Estimates for ideal, clean interfaces

| crystal | theory | remark | W_sep [J m⁻²] |
|---|---|---|---|
| hexagonal AlB2(10-11)/rhombohedral RbDyO2(10-11) | ML-r2SCAN+rVV10 | this method failed a lab check: work of separation | 0.6 |
| orthorhombic CaAg(001)/A-Nd2O3(01-11) | ML-r2SCAN+rVV10 | this method failed a lab check: work of separation | 1.1 |
| tetragonal Zr2Ni(110)/tetragonal CuAlSe2(101) | ML-r2SCAN+rVV10 | this method failed a lab check: work of separation | 2.5 |
| P63/mcm Sc5Si3(10-10) on C2/m Pt3Si(10-1) | ML-r2SCAN+rVV10 | - | 4.6 |
| hexagonal Cr2AlC(0001)/rhombohedral Pt3Te4(0001) | ML-r2SCAN+rVV10 | - | 2.5 |
| orthorhombic ZrPtGe(100)/face-centered cubic Pt(100) | ML-r2SCAN+rVV10 | - | 5.4 |
| face-centered cubic Rh(111)/orthorhombic K2PtS2(011) | ML-r2SCAN+rVV10 | this method failed a lab check: work of separation | 1.2 |
| monoclinic Nb2Se(001)/hexagonal SrAgP(10-12) | ML-r2SCAN+rVV10 | this method failed a lab check: work of separation | 1 |
| hexagonal ZrB2(11-20)/tetragonal K2HgO2(110) | ML-r2SCAN+rVV10 | this method failed a lab check: work of separation | 2.3 |
| tetragonal TiAlN2(001) [rock salt (100)]/tetragonal BaCu2O2(001) | ML-r2SCAN+rVV10 | this method failed a lab check: work of separation | 1.9 |
| hexagonal TiB2(0001)/cubic NdB6(111) | ML-r2SCAN+rVV10 | - | 4.3 |
| face-centered cubic Pd(110)/orthorhombic CdP2(100) | ML-r2SCAN+rVV10 | this method failed a lab check: work of separation | 2.6 |
| orthorhombic GeSe(001)/cubic GaN(110) | ML-r2SCAN+rVV10 | - | 1 |
| tetragonal Mo2N(101)/SiC(100) [F-43m] | ML-r2SCAN+rVV10 | this method failed a lab check: work of separation | 6.1 |
| 3C-Ag(100)/trigonal CaZn2As2(0001) | ML-r2SCAN+rVV10 | this method failed a lab check: work of separation | 1.3 |
| cubic La(100)/cubic LaNi2(100) | ML-r2SCAN+rVV10 | - | 2.6 |